Machine-learning estimates for known or invented materials.

TiNiTeS₆ (space group P4₂nm) by ML-r2SCAN -> saturation magnetization 0.00 T